β-Al0.75In0.5Ga0.75O3/β-Ga1.5In0.5O3 interface, (010) orientation, at the in-plane lattice constant of β-Ga2O3 | an ML model of a dielectric-dependent hybrid+SOC (remark: this method failed a lab check) | barrier height for holes going from β-Al0.75In0.5Ga0.75O3 to β-In0.5Ga1.5O3 0.01 eV
BaTiO3/LaInO3 on LaScO3(001) | an ML model of a dielectric-dependent hybrid+SOC (remark: this method failed a lab check) | barrier height for holes going from BaTiO3 to LaInO3 0.23 eV
AgSbO3/PbTiO3 on SrTiO3(001) | an ML model of a dielectric-dependent hybrid+SOC (remark: this method failed a lab check) | barrier height for holes going from AgSbO3 to PbTiO3 -0.53 eV
KSbO3/NaSbO3 interface, (001) orientation, at the in-plane lattice constant of NaTaO3 | an ML model of a dielectric-dependent hybrid+SOC (remark: this method failed a lab check) | barrier height for holes going from KSbO3 to NaSbO3 0.49 eV
β-In0.5Al0.5GaO3/β-Ga1.5Al0.5O3 interface, (−201) orientation, at the in-plane lattice constant of β-Ga2O3 | an ML model of a dielectric-dependent hybrid+SOC (remark: this method failed a lab check) | barrier height for holes going from β-Al0.5In0.5GaO3 to β-Al0.5Ga1.5O3 0.42 eV
LaInO3/Ba0.5Ca0.5TiO3 on SrTiO3(001) | an ML model of a dielectric-dependent hybrid+SOC (remark: this method failed a lab check) | barrier height for holes going from LaInO3 to Ba0.5Ca0.5TiO3 0.08 eV
β-Al1.25In0.5Ga0.25O3/β-In0.25Al0.75GaO3 interface, (−201) orientation, at the in-plane lattice constant of β-Ga2O3 | an ML model of a dielectric-dependent hybrid+SOC (remark: this method failed a lab check) | barrier height for holes going from β-Al1.25In0.5Ga0.25O3 to β-Al0.75In0.25GaO3 0.06 eV
NaSbO3/BaTiO3 interface, (001) orientation, at the in-plane lattice constant of LSAT | an ML model of a dielectric-dependent hybrid+SOC (remark: this method failed a lab check) | barrier height for holes going from NaSbO3 to BaTiO3 -1.24 eV
β-In0.5Al0.5GaO3/β-AlGaO3 interface, (010) orientation, at the in-plane lattice constant of β-Al0.5In0.5GaO3 | an ML model of a dielectric-dependent hybrid+SOC (remark: this method failed a lab check) | barrier height for holes going from β-Al0.5In0.5GaO3 to β-AlGaO3 0.17 eV
β-Ga1.25Al0.75O3/β-In0.5Al1.5O3 interface, (010) orientation, at the in-plane lattice constant of β-Lu2O3 | an ML model of a dielectric-dependent hybrid+SOC (remark: this method failed a lab check) | barrier height for holes going from β-Al0.75Ga1.25O3 to β-Al1.5In0.5O3 0.30 eV
β-AlGa0.5In0.5O3/β-AlGa0.75In0.25O3 interface, (010) orientation, at the in-plane lattice constant of β-Al0.75Ga1.25O3 | an ML model of a dielectric-dependent hybrid+SOC (remark: this method failed a lab check) | barrier height for holes going from β-AlIn0.5Ga0.5O3 to β-AlIn0.25Ga0.75O3 0.07 eV
CaHf0.25Sn0.75O3/LaScO3 on BaSnO3(001) | an ML model of a dielectric-dependent hybrid+SOC (remark: this method failed a lab check) | barrier height for holes going from CaHf0.25Sn0.75O3 to LaScO3 -0.60 eV
CaZrO3/PbGeO3 interface, (001) orientation, at the in-plane lattice constant of NdGaO3 | an ML model of a dielectric-dependent hybrid+SOC (remark: this method failed a lab check) | barrier height for holes going from CaZrO3 to PbGeO3 -1.12 eV
Ba0.5Pb0.5SnO3/BaZrO3 on LaYO3(001) | an ML model of a dielectric-dependent hybrid+SOC (remark: this method failed a lab check) | barrier height for holes going from Ba0.5Pb0.5SnO3 to BaZrO3 0.27 eV
KTaO3/LaLuO3 on Ba0.5Pb0.5HfO3(001) | an ML model of a dielectric-dependent hybrid+SOC (remark: this method failed a lab check) | barrier height for holes going from KTaO3 to LaLuO3 -0.08 eV
NaSbO3/CaSnO3 on BiScO3(001) | an ML model of a dielectric-dependent hybrid+SOC (remark: this method failed a lab check) | barrier height for holes going from NaSbO3 to CaSnO3 0.18 eV